Values estimated by a neural network for real and hypothetical materials (not first-principles results):

Task: estimate the ML-DFT-r2SCAN result for Ti4Si4Ni3Mo4Pt3 [P-4m2].
Answer: bulk modulus 216 GPa

Q: What does ML-DFT-r2SCAN give for YHo6HfGe17Rh10 [I41md]?
A: The bulk modulus is 127 GPa.

Q: What does ML-DFT-r2SCAN give for GeAu2O5 [C2]?
A: The bulk modulus is 54 GPa.

Task: estimate the ML-DFT-r2SCAN result for CrZr [P21/m].
Answer: bulk modulus 87 GPa

Q: What does ML-DFT-r2SCAN give for Na2Mg3Pd8Pb2Au [Ibam]?
A: The bulk modulus is 88 GPa.

Task: estimate the ML-DFT-r2SCAN result for CuMnTeSe [R3m].
Answer: bulk modulus 50.8 GPa

Q: What does ML-DFT-r2SCAN give for Li8Ti12B32Br [R-3m]?
A: The bulk modulus is 97 GPa.

Q: What does ML-DFT-r2SCAN give for AgAu3Sc4O8 [R-3m]?
A: The bulk modulus is 144 GPa.

Task: estimate the ML-DFT-r2SCAN result for Mn7Nb3InNi [Cmm2].
Answer: bulk modulus 107 GPa

Task: estimate the ML-DFT-r2SCAN result for In6RhSn2 [P-62m].
Answer: bulk modulus 59 GPa

Q: What does ML-r2SCAN+rVV10 give for CuGe4N2H4Cl2 [C2/m]?
A: The bulk modulus is 24.5 GPa.

Task: estimate the ML-DFT-r2SCAN result for Ti7Nb3Sn7Pb3N4 [Cmmm].
Answer: bulk modulus 75 GPa